C12H10N2S2 (P21), (201) surface / an ML model of the study of adsorption in HSE06+D4 (starting from r²SCAN's structures) / E_ads of NH3 (HSE06+D4): -0.80 eV
BaMg2BiSb (0001) surface (P3m1) / an ML model of the study of adsorption in HSE06+D4 (starting from r²SCAN's structures) / ΔE_H* (HSE06+D4): 0.89 eV
ThNi2Sn2 (P4/nmm), (112) surface / ML-RPBE / RPBE E_ad(CO): -1.65 eV
Ni4Ba3Sn (001) surface (Pmmn) / an ML model of the study of adsorption in HSE06 (starting from r²SCAN's structures) / HSE06 ΔE_ads(O): -0.83 eV
BaNiSe2 (P4/nmm), (001) surface / ML-r²SCAN / F adsorption energy (r2SCAN): -0.02 eV
Rh7Sn3B2 (131) surface (Cmmm) / ML-r²SCAN / H adsorption energy (r2SCAN): -0.68 eV
Ti17O32 (201) surface (C2/m) / ML-RPBE / RPBE E_ad(CO): -0.47 eV
HfCr2Sn2As4 (101) surface (C2/m) / ML-RPBE / O adsorption energy (RPBE): -0.34 eV
DyGaO3 (Pnma), (100) surface / an ML model of the study of adsorption in HSE06+D4 (starting from r²SCAN's structures) / E_ads of CH3 (HSE06+D4): 1.07 eV
V3Ga (110) surface (P42/nbc) / an ML model of the study of adsorption in HSE06+D4 (starting from r²SCAN's structures) / ΔE_H* (HSE06+D4): -1.24 eV
fergusonite-type NdTaO4 (010) surface / ML-r²SCAN / H adsorption energy (r2SCAN): 1.55 eV
LiHf3Te4 (I4/mmm), (112) surface / ML-RPBE / RPBE E_ad(CH3): 0.25 eV
HfNb2B6 (P6/mmm), (30-32) surface / ML-RPBE / C adsorption energy (RPBE): 1.98 eV
Li4OsO4 (C2/m), (20-1) surface / ML-r²SCAN / *OOH adsorption energy ΔE from r2SCAN: 3.27 eV
In2BiSb (R3m), (01-15) surface / an ML model of the study of adsorption in HSE06+D4 (starting from r²SCAN+rVV10's structures) / E_ads of HCOO (HSE06+D4): -1.11 eV
Nb2Re2Si2C (20-1) surface (C2/m) / ML-RPBE / H adsorption energy (RPBE): -0.50 eV
ullmannite-type BiIrS (100) surface / an ML model of the study of adsorption in HSE06+D4 (starting from r²SCAN's structures) / ΔE_S* (HSE06+D4): -0.79 eV
LiEu2Si3 (131) surface (C2/m) / ML-RPBE / RPBE E_ad(CO): -0.75 eV
In5B6 (010) surface (Cmmm) / ML-RPBE / RPBE E_ad(COOH): 0.12 eV
PdPt4Cu3 (001) surface (P4/mmm) / ML-r²SCAN / S adsorption energy (r2SCAN): -1.79 eV
Ag2AlSn (101) surface (P4/mmm) / ML-BEEF-vdW, on RPBE's structures / ΔE_ads of O* (DFT, BEEF-vdW): -0.79 eV
S6AuSi (102) surface (I41/amd) / an ML model of the study of adsorption in HSE06+D4 (starting from r²SCAN's structures) / ΔE_O* (HSE06+D4): 1.45 eV
ZnCuBe2 (Fm-3m), (110) surface / an ML model of the study of adsorption in HSE06 (starting from r²SCAN's structures) / adsorption energy E_ads of CH3 calculated with the HSE06 hybrid functional: 0.46 eV
Y2P2O7 (111) surface (Fd-3m) / ML-RPBE / H adsorption energy (RPBE): 0.12 eV